Estimates for ideal, clean interfaces

ML-r2SCAN+rVV10 gives cubic LaRh2(110) on hexagonal Ti(10-11) an ideal work of separation of 4.51 J/m^2.
ML-r2SCAN+rVV10 gives tetragonal Hf3Si2(110) on cubic LaCd(111) an ideal work of separation of 2.86 J/m^2.
ML-r2SCAN+rVV10 predicts that Fm-3m Cu(110) on I4/mmm Rb2CaH4(001) (remark: this method failed a lab check: work of separation) has an ideal work of separation of 0.82 J/m^2.
ML-r2SCAN+rVV10 predicts that tetragonal Zr3Si(110) on cubic ZrRh3(110) has an ideal work of separation of 5.47 J/m^2.
ML-r2SCAN+rVV10 predicts that tetragonal BaSrTi2O6(110) [perovskite (100)] on tetragonal AlInP2(112) [zincblende (110)] has an ideal work of separation of 0.97 J/m^2.
ML-r2SCAN+rVV10 gives cubic HfRu(100) on CsCl-type SmRh(110) an ideal work of separation of 3.76 J/m^2.
ML-r2SCAN+rVV10 predicts that Pm-3m RuAl(100) on Pnma LaAsTe(101) (remark: this method failed a lab check: work of separation) has an ideal work of separation of 3.06 J/m^2.
ML-r2SCAN+rVV10 predicts that fcc Pt(100) on hexagonal PdTe(10-11) has an ideal work of separation of 2.6 J/m^2.
ML-r2SCAN+rVV10 predicts that Fm-3m TaC(100) on Pnma PbBr2(100) (remark: this method failed a lab check: work of separation) has an ideal work of separation of 0.57 J/m^2.
ML-r2SCAN+rVV10 predicts that tetragonal RbN3(100) on hexagonal GaS(0001) has an ideal work of separation of 0.23 J/m^2.
ML-r2SCAN+rVV10 gives CsCl-type TmTl(110) on rhombohedral PrAlO3(11-20) (remark: this method failed a lab check: work of separation) an ideal work of separation of 2.18 J/m^2.
ML-r2SCAN+rVV10 predicts that cubic Cu3NbS4(110) on hexagonal CaP(10-10) has an ideal work of separation of 1.58 J/m^2.